Q: What does ML-r²SCAN with HSE06 band edges give for an Ir₂Si contact on O-terminated diamond(110) (remark: this method failed a lab check)?
A: The φBn is 3.61 eV.

Task: estimate the ML-r²SCAN with HSE06 band edges result for Mo2B on 4H-SiC(000-1) (remark: this method failed a lab check).
Answer: φBn 1.44 eV

Task: estimate the ML-r²SCAN with HSE06 band edges result for a Hf₅Si₃ contact on Si(111), with interfacial Pt (remark: this method failed a lab check).
Answer: φBn 0.51 eV

Task: estimate the ML-r²SCAN with HSE06 band edges result for a LaC₂ contact on AlGaN₂(10-10) (remark: this method failed a lab check).
Answer: φBn 1.76 eV

Q: What does ML-r²SCAN with HSE06 band edges give for a PdIn contact on β-Ga₂O₃(100) (remark: this method failed a lab check)?
A: The φBn is 0.48 eV.

Task: estimate the ML-r²SCAN with HSE06 band edges result for a HfGa₃ contact on ZnO(0001) (remark: this method failed a lab check).
Answer: φBn -0.92 eV

Q: What does ML-r²SCAN with HSE06 band edges give for a Hf₃Ge₂ contact on GaAs(100) (remark: this method failed a lab check)?
A: The φBn is 0.62 eV.

Q: What does ML-r²SCAN with HSE06 band edges give for a Ta₂B contact on AlGaN₂(000-1) (remark: this method failed a lab check)?
A: The φBn is 1.20 eV.

Task: estimate the ML-r²SCAN with HSE06 band edges result for a Zr₅Te₄ contact on Si(110) (remark: this method failed a lab check).
Answer: φBn 0.44 eV

Task: estimate the ML-r²SCAN with HSE06 band edges result for VGe2 on 6H-SiC(000-1) (remark: this method failed a lab check).
Answer: φBn 1.63 eV

Task: estimate the ML-r²SCAN with HSE06 band edges result for a ScRu contact on Si(100), with interfacial Ca (remark: this method failed a lab check).
Answer: φBn 0.23 eV

Task: estimate the ML-r²SCAN with HSE06 band edges result for a NbIr contact on N-terminated diamond(111) (remark: this method failed a lab check).
Answer: φBn 1.49 eV

Task: estimate the ML-r²SCAN with HSE06 band edges result for a ScPd₂Ga contact on AlN(000-1) (remark: this method failed a lab check).
Answer: φBn 1.98 eV

Task: estimate the ML-r²SCAN with HSE06 band edges result for a W contact on diamond(100) (remark: this method failed a lab check).
Answer: φBn 4.18 eV

Task: estimate the ML-r²SCAN with HSE06 band edges result for a Rh₂Si contact on AlN(10-10) (remark: this method failed a lab check).
Answer: φBn 2.81 eV

Q: What does ML-r²SCAN with HSE06 band edges give for Ru2Si on SiGe(001) (remark: this method failed a lab check)?
A: The φBn is 0.78 eV.

Q: What does ML-r²SCAN with HSE06 band edges give for Ni3Sn4 on Si(001) (remark: this method failed a lab check)?
A: The φBn is 0.60 eV.

Task: estimate the ML-r²SCAN with HSE06 band edges result for a PtGe contact on α-Ga₂O₃(0001) (remark: this method failed a lab check).
Answer: φBn 1.36 eV

Q: What does ML-r²SCAN with HSE06 band edges give for an AuCu₃ contact on GaN(10-10) (remark: this method failed a lab check)?
A: The φBn is 1.40 eV.

Task: estimate the ML-r²SCAN with HSE06 band edges result for an ErBi contact on β-Ga₂O₃(001) (remark: this method failed a lab check; 4f levels left out).
Answer: φBn -0.09 eV

Task: estimate the ML-r²SCAN with HSE06 band edges result for a Hf₂Si contact on BAs(001) (remark: this method failed a lab check).
Answer: φBn 1.07 eV

Q: What does ML-r²SCAN with HSE06 band edges give for an YSn₃ contact on InAlP₂(110) (remark: this method failed a lab check)?
A: The φBn is 1.06 eV.

Q: What does ML-r²SCAN with HSE06 band edges give for a ZrRh₃ contact on diamond(110) (remark: this method failed a lab check)?
A: The φBn is 4.25 eV.

Task: estimate the ML-r²SCAN with HSE06 band edges result for a ScGa contact on InGaAs₂(001) (remark: this method failed a lab check).
Answer: φBn -0.27 eV

Task: estimate the ML-r²SCAN with HSE06 band edges result for a ZrPd₃ contact on Si(111) (remark: this method failed a lab check).
Answer: φBn 0.58 eV

Task: estimate the ML-r²SCAN with HSE06 band edges result for a TiZn₃ contact on F-terminated diamond(110) (remark: this method failed a lab check).
Answer: φBn 0.68 eV

Q: What does ML-r²SCAN with HSE06 band edges give for a LuB₂ contact on InAs(100) (remark: this method failed a lab check)?
A: The φBn is -0.50 eV.

Task: estimate the ML-r²SCAN with HSE06 band edges result for TiIr on InGaP2(110) (remark: this method failed a lab check).
Answer: φBn 0.71 eV

Task: estimate the ML-r²SCAN with HSE06 band edges result for PtSn on c-BN(110) (remark: this method failed a lab check).
Answer: φBn 2.49 eV

Task: estimate the ML-r²SCAN with HSE06 band edges result for CoGa3 on O-terminated diamond(001) (remark: this method failed a lab check).
Answer: φBn 3.44 eV

Q: What does ML-r²SCAN with HSE06 band edges give for a Sc₃RuC₄ contact on InGaP₂(001) (remark: this method failed a lab check)?
A: The φBn is 0.56 eV.

Task: estimate the ML-r²SCAN with HSE06 band edges result for a ZrGe₂ contact on InP(110) (remark: this method failed a lab check).
Answer: φBn 0.28 eV